Output of a DFT surrogate (not first-principles results).

Q: What does ML-DFT (r2SCAN) give for CrMgCaSeO8 in P-1, no. 2?
A: The static dielectric constant is 9.6.

Q: What does ML-DFT (r2SCAN) give for amorphous Zr0.5Ti0.2Si0.17Al0.13O1.94 (remark: a learned potential made the glass)?
A: The static relative permittivity εr is 17.3.

Q: What does ML-DFT (r2SCAN) give for the crystalline W3Ag/a-ZrO2 interface, with 7 O/nm² at the interface (remark: a learned potential made the glass)?
A: The work per unit area to separate the interface without relaxation is 2.59 J/m^2.

Task: estimate the ML-DFT (r2SCAN) result for TcAl3Zr3Ge2C in I4/mmm, no. 139.
Answer: ΔHf -0.67 eV per atom

Q: What does ML-DFT (r2SCAN) give for a dilute solid solution of gallium in face-centered cubic Rh?
A: The enthalpy of solution from the pure element is -1.23 eV.

Task: estimate the ML-HSE06 + SOC result for the junction between ZnxCd1−xSe (x = 0.4375) and Cd0.5Mg0.5S0.5Se0.5 (substrate: MgSe0.9375Te0.0625(001)) (remark: this method failed a lab check).
Answer: CBO (Cd0.5Mg0.5S0.5Se0.5 relative to Zn0.4375Cd0.5625Se) 0.36 eV

Task: estimate the ML-r²SCAN+D3 result for amorphous Te0.61Ge0.34Si0.05 (remark: a learned potential made the glass).
Answer: estimated band gap (tail states excluded) 0.95 eV

Task: estimate the ML-DFT (r2SCAN) result for the crystalline AlOsN2/a-HfSiO4 interface, with 4.5 O/nm² at the interface (remark: a learned potential made the glass; this method failed a lab check).
Answer: effective work function (EWF) 5.01 eV

Task: estimate the ML-DFT (r2SCAN) result for W7Sn8AuO32 in P1, no. 1 (remark: without LO-TO splitting).
Answer: highest phonon wavenumber at q = 0 (without LO–TO splitting) 926 cm-1

Q: What does ML-DFT-PBEsol give for the (112) surface of HfAl in Cmcm?
A: The work function Φ is 4.15 eV.

Task: estimate the ML-r²SCAN+rVV10 result for the PSe(110) surface in P4_2/m, no. 84.
Answer: ionization potential 5.77 eV

Task: estimate the ML-DFT (r2SCAN) result for GaMg2LiTe4 in I-42m, no. 121.
Answer: ΔHf -0.89 eV per atom